ML estimates for real and hypothetical materials.

ML-r2SCAN+rVV10 run on single-layer PtS₂ supported on Sb (011̄2) finished: unrelaxed W_sep = 0.39 J m-2
ML-HSE06 + SOC run on CdSe/Ge, strained to ZnSe (110) (remark: this method failed a lab check) finished: valence-band edge of CdSe above that of Ge = -1.13 eV
ML-r2SCAN+rVV10 run on Cs₂ReBr₅Cl (I4mm) finished: electron band mass = 3.0 mₑ
ML-r2SCAN on a learned potential's paths run on lutetium titanium silicide (Lu₆Ti₃Si₁₁) (P4/mmm), Si vacancy hopping, path: the easiest finished: migration barrier = 0.98 eV
ML-r²SCAN run on barium gallium zirconium oxide (Ba₃Ga₂ZrO₈) (Pmna) finished: high-frequency dielectric constant = 3.84
ML-r2SCAN+rVV10 with HSE06 band edges run on CoSbSe (Pbca), Seᵢ center, in the growth that favours it most (remark: further charges may be stable) finished: formation energy with the Fermi level at midgap = 3.43 eV
ML-r²SCAN run on Zr₄Ga₂PRh₆ (I4/m) finished: formation energy = -0.96 eV atom⁻¹
ML-r2SCAN+rVV10 run on Mo₀.₉₇C₀.₀₃ glass (mass density 2.411 g cm⁻³) (remark: a learned potential made the glass) finished: energy of formation = 0.45 eV atom⁻¹
ML-r2SCAN+rVV10 run on monolayer PdSe2 on Al(111) finished: unrelaxed W_sep = 2.28 J m-2
ML-r²SCAN run on Re in Pd at 900 K finished: free energy of grain boundary segregation = -0.16 eV
ML-r2SCAN+rVV10 run on Y₃Pd₆Sn₅ intermetallic (R3m), (112̄0) surface plane finished: WF = 4.15 eV
ML-r²SCAN run on amorphous TeYSiZrOxNy (Te:Y:Si:Zr = 52:23:15:10, O:N = 84:16) (remark: a learned potential made the glass) finished: DC dielectric constant = 16.7
an ML model of the study of adsorption in HSE06+D4 (starting from r2SCAN+rVV10's structures) run on Mn₂Au intermetallic (Cmcm), (1 3 1) surface plane finished: HSE06+D4 adsorption energy of carbon = 2.70 eV
ML-RPBE run on lithium zinc tin telluride (Li₂ZnSnTe₄) (I4̄), (1 1 0) surface plane finished: RPBE-calculated oxygen adsorption energy ΔE_O* = 0.99 eV
ML-r²SCAN run on Cs₂B₂PbF₁₀ (P2₁) finished: predicted bandgap energy = 6.55 eV
ML-HSE06+D3 run on PtSeP8F24 (R3m) finished: predicted bandgap energy = 4.45 eV
ML-DD-RSH-CAM with spin-orbit coupling run on InPSe₂S₂ (P1̄) finished: predicted bandgap energy = 3.04 eV
ML-r²SCAN run on Ni, dilute solid solution of indium finished: E_sol relative to the pure solute element = 0.38 eV
ML-r²SCAN run on Nb, dilute solid solution of tin finished: E_sol relative to the pure solute element = -0.80 eV
ML-r2SCAN+rVV10 run on monolayer SnS on TiSe2 finished: unrelaxed W_sep = 0.35 J m-2
ML-HSE06 run on bismuth molybdenum oxide (BiMoO₄) (C2/c) finished: high-frequency dielectric constant = 6.66
ML-r²SCAN run on Ag₃Sn₂Ge₃P₆ (I4̄3m) finished: electron band mass = 0.256 mₑ
ML-HSE06 run on RhSbS₃ (Pnma), Rh_Sb center (remark: further charges may be stable) finished: ε(1−/0) − E_v = 0.60 eV
ML-r2SCAN+rVV10 with HSE06 band edges run on cubic CdS (110) with a rhombohedral KPrS₂ (101̄4) overlayer (remark: 4f levels left out) finished: valence-band edge of KPrS₂ above that of CdS = -0.22 eV
ML-HSE06 + SOC run on Ga₀.₃₇₅In₀.₆₂₅As/In₀.₂₅Al₀.₇₅As₀.₇₅Sb₀.₂₅, strained to InAs (001) (remark: this method failed a lab check) finished: conduction-band edge of In₀.₂₅Al₀.₇₅As₀.₇₅Sb₀.₂₅ above that of In₀.₆₂₅Ga₀.₃₇₅As = 0.97 eV
ML-r2SCAN with HSE06 band edges run on TaB₂/AlN (101̄0) Schottky junction (remark: this method failed a lab check) finished: n-type barrier height = 2.45 eV
ML-HSE06 run on strontium sulfide (SrS₃) (P4̄2₁m), As_S center (remark: further charges may be stable) finished: ε(1−/0) − E_v = 1.23 eV
ML-r2SCAN with HSE06 band edges run on Ti2N on 4H-SiC(000-1) (remark: this method failed a lab check) finished: n-type barrier height = 1.54 eV
ML-HSE06 run on Ga₈Ge₇Mo₁₄Se₃₇S₁₄ (P2₁/c) finished: predicted bandgap energy = 1.23 eV
ML-r²SCAN run on calcium osmium oxide (Ca₇Os₄O₁₉) (C2/c) finished: formation energy = -2.20 eV atom⁻¹
ML-r²SCAN run on Ca₅Ag₃/CdSe (101̄0) Schottky junction finished: interfacial energy = -2.62 J m-2
ML-r²SCAN run on Ba₂CaPt₉ intermetallic (R3̄m) finished: bulk modulus K = 143 GPa